# Predictions of a model fitted to DFT for real and hypothetical materials (not first-principles results)

Crystal; Space group; Case; Method; Remark; Ionization potential [eV]
VWO5 (vanadium tungsten oxide); P212121; (1 1 0)-oriented surface; ML-r2SCAN meta-GGA; -; 6.56
RuCdS4 (ruthenium cadmium sulfide); F222; (0 1 2)-oriented surface; ML-r2SCAN meta-GGA; -; 5.11
NdCdPO(1 1 1) slab; P4/nmm; -; ML-r2SCAN meta-GGA; 4f levels left out; 3.99
Na3Mg2BiO6 (sodium magnesium bismuth oxide); Fddd; (1 1 5)-oriented surface; ML-r2SCAN meta-GGA; -; 4.97
In2SiS5; P21/c; (11-1) surface; ML-r²SCAN+rVV10; -; 6.52
FeTeS(1 0 0) slab; P21/c; -; ML-r²SCAN+rVV10; -; 4.81
Ce2Si2As2P3H(1 0 2) slab; P21; -; ML-DFT (PBEsol); -; 4.51
Fr2Gd4O7 (francium gadolinium oxide); P21/c; (0 1 0)-oriented surface; ML-r²SCAN+rVV10; -; 3.17
RbAl7O2N6(0 0 1) slab; I-4m2; -; ML-r2SCAN meta-GGA; -; 1.21
Sc2B3N5; C2; (100) surface; ML-r2SCAN meta-GGA; -; 4.54
Cu3ZnW4O16; P1; (012) surface; ML-r²SCAN+rVV10; -; 7.46
ZnTiTa2O8 (zinc titanium tantalum oxide); Cmmm; (1 0 0)-oriented surface; ML-r2SCAN meta-GGA; -; 7.70
WO3 (tungsten oxide); Pnma; (0 1 0)-oriented surface; ML-r²SCAN+U; -; 8.52
ZnTa2SiO8; I-4m2; (001) surface; ML-r2SCAN meta-GGA; -; 7.57
NaGaTe2 (sodium gallium telluride); I-42d; (1 1 0)-oriented surface; ML-r²SCAN+rVV10; -; 5.44
MgB3N3O(0001) slab; P-3; -; ML-r2SCAN meta-GGA; -; 5.74
Sn3HfO5; P-4m2; (101) surface; ML-r2SCAN meta-GGA; -; 4.99
Ca8N4Se(1 1 0) slab; F-43m; -; ML-r2SCAN meta-GGA; -; 2.48
Cu2TiSiTe4; I-42m; (001) surface; ML-r2SCAN meta-GGA; -; 4.78
Pb3GeO8(10-12) slab; P3221; -; ML-r2SCAN meta-GGA; -; 7.46
SrZrO3; Pnma; (121) surface; ML-r2SCAN meta-GGA; -; 5.94
Cu3TaSe3S(11-20) slab; R3m; -; ML-r²SCAN+rVV10; -; 4.81
PbPa2O7 (lead protactinium oxide); R-3m; (01-12)-oriented surface; ML-r2SCAN meta-GGA; -; 7.06
ReHgTe7Mo3As5; Pbcn; (100) surface; ML-r2SCAN meta-GGA; -; 4.81